At the ML-HSE06 with spin–orbit coupling level, the interface of In0.75Al0.25As with In0.1875Al0.5625Ga0.25As0.5625Sb0.4375 (substrate: GaSb(001)) (remark: this method failed a lab check) shows a CBO (In0.1875Al0.5625Ga0.25As0.5625Sb0.4375 relative to In0.75Al0.25As) of 0.6 eV.